Machine-learning estimates, not calculations

[ML-HSE06] wurtzite aluminum nitride, magnesium atom occupying an aluminum lattice site neighboring a nitrogen interstitial: binding energy (positive if they attract) (Mg_Al(-1) + N_i(+1) → Mg_Al–N_i(0)) = 1.02 eV
[estimated HSE06] HfZrO4 (space group Pc), Y on Zr's site next to interstitial O, an ordered alloy: binding energy (positive if they attract) (Y_Zr(-1) + O_i(-2) → Y_Zr–O_i(-3)) = 0.11 eV
[ML-estimated HSE06] diamond cubic silicon, fluorine substitutional neighboring a tellurium substitutional: binding energy (positive if they attract) (Fermi level at the valence band's top) = 0.7 eV
[ML-HSE06] HfO2 (space group Pca21), As on O's site next to interstitial O: binding energy (positive if they attract) (between neutral defects) = 2.38 eV
[ML-HSE06] 3C-silicon carbide, germanium atom occupying a silicon lattice site neighboring a silicon-site vacancy: binding energy (positive if they attract) (Ge_Si(0) + v_Si(+1) → Ge_Si–v_Si(+1)) = -0.03 eV
[surrogate HSE06] alpha-quartz SiO2 (space group P3221), interstitial Na next to interstitial Na: binding energy (positive if they attract) (between neutral defects) = 3.46 eV
[ML-estimated HSE06] IGZO (InGaZnO₄) (space group P2/m), lanthanum atom occupying a gallium lattice site neighboring interstitial chromium, ordered alloy phase: binding energy (positive if they attract) (La_Ga(0) + Cr_i(+3) → La_Ga–Cr_i(+3)) = 0.23 eV
[ML-HSE06] zinc-blende GaAs (space group F-43m), Al on Ga's site next to Mo on Ga's site: binding energy (positive if they attract) (Al_Ga(0) + Mo_Ga(+1) → Al_Ga–Mo_Ga(+1)) = 0.02 eV
[estimated HSE06] wurtzite GaN (space group P63mc), Be on Ga's site next to Ti on Ga's site: binding energy (positive if they attract) (Be_Ga(-1) + Ti_Ga(+1) → Be_Ga–Ti_Ga(0)) = 0.58 eV
[ML-predicted HSE06] alpha-Al2O3 (space group R-3c), Mg on Al's site next to Se on O's site: binding energy (positive if they attract) (Fermi level at the conduction band's bottom) = 0 eV
[ML-HSE06] alpha-quartz germanium dioxide (space group P3₁21), copper atom occupying a germanium lattice site neighboring an yttrium atom occupying a germanium lattice site: binding energy (positive if they attract) (Cu_Ge(-3) + Y_Ge(-1) → Cu_Ge–Y_Ge(-4)) = -1.51 eV
[ML-predicted HSE06] B3 aluminum arsenide, aluminum-site vacancy neighboring interstitial vanadium: binding energy (positive if they attract) (v_Al(0) + vanadium_i(+2) → v_Al–vanadium_i(+2)) = 1.18 eV
[ML-HSE06] diamond-cubic Ge (space group Fd-3m), interstitial Be next to interstitial F: binding energy (positive if they attract) (Be_i(+2) + F_i(-1) → Be_i–F_i(+1)) = 1.07 eV
[surrogate HSE06] B4 zinc oxide, interstitial beryllium neighboring a zinc interstitial: binding energy (positive if they attract) (Be_i(+2) + Zn_i(+2) + 2 e⁻ → Be_i–Zn_i(+2)) = -0.55 eV
[ML-predicted HSE06] rutile tin dioxide (space group P4₂/mnm), tellurium atom occupying an oxygen lattice site neighboring interstitial copper: binding energy (positive if they attract) (Te_O(+6) + Cu_i(+2) → Te_O–Cu_i(+8)) = -2.7 eV
[ML-predicted HSE06] zinc-blende SiGe (space group F-43m), vacancy of Si next to interstitial Mn, an ordered alloy: binding energy (positive if they attract) (v_Si(-2) + Mn_i(0) → v_Si–Mn_i(-2)) = 2.31 eV
[ML-HSE06] β-gallium oxide (space group C2/m), lithium atom occupying a gallium lattice site neighboring an antimony atom occupying a gallium lattice site: binding energy (positive if they attract) (Fermi level at mid-gap) = 1.87 eV
[ML-estimated HSE06] cubic boron arsenide, chlorine atom occupying an arsenic lattice site neighboring a fluorine atom occupying an arsenic lattice site: binding energy (positive if they attract) (Fermi level at the conduction band's bottom) = 1.43 eV
[surrogate HSE06] hafnium silicate (HfSiO₄) (space group I4₁/amd), arsenic atom occupying a hafnium lattice site neighboring an oxygen-site vacancy: binding energy (positive if they attract) (As_Hf(-1) + v_O(0) → As_Hf–v_O(-1)) = 1.36 eV
[surrogate HSE06] carbon (C) (space group Fd-3m), nitrogen substitutional neighboring a silicon substitutional: binding energy (positive if they attract) (N_C(-1) + Si_C(0) → N_C–Si_C(-1)) = 1.3 eV
[ML-predicted HSE06] zinc-blende GaP (space group F-43m), Mn on Ga's site next to a vacancy of P: binding energy (positive if they attract) (Mn_Ga(0) + v_P(+2) → Mn_Ga–v_P(+2)) = 1.08 eV
[ML-predicted HSE06] zinc-blende gallium antimonide (space group F-43m), interstitial chlorine neighboring interstitial fluorine: binding energy (positive if they attract) (Cl_i(+1) + F_i(-1) → Cl_i–F_i(0)) = 0.65 eV
[ML-predicted HSE06] monoclinic zirconia, carbon atom occupying an oxygen lattice site neighboring a tungsten atom occupying a zirconium lattice site: binding energy (positive if they attract) (C_O(-2) + W_Zr(+1) → C_O–W_Zr(-1)) = 1.72 eV
[estimated HSE06] CuAu-I ordered As₂GaIn (space group P-4m2), beryllium atom occupying an indium lattice site neighboring interstitial sodium, ordered alloy phase: binding energy (positive if they attract) (Be_In(-1) + Na_i(+1) → Be_In–Na_i(0)) = 0.29 eV
[ML-HSE06] tungstenite (tungsten disulfide) (space group P6₃/mmc), fluorine atom occupying a sulfur lattice site neighboring a gallium atom occupying a tungsten lattice site: binding energy (positive if they attract) (between neutral defects) = 1.89 eV